These calculated values have been blurred a little, so none is exact

HfO2 in Pca21, Ti on Hf's site next to a vacancy of Hf
functional: approximate hybrid DFT (HSE06)
remark: Ti_Hf–v_Hf(-5) may not be converged; Ti_Hf–v_Hf(-6) may not be converged; Ti_Hf–v_Hf can rearrange into a lower defect
(-6/-5) CTL below the CBM: 0.18 eV

monoclinic ZrO2, Al_Zr–Al_Zr complex
functional: approximate hybrid DFT (HSE06)
(-2/0) CTL above the VBM: 1.28 eV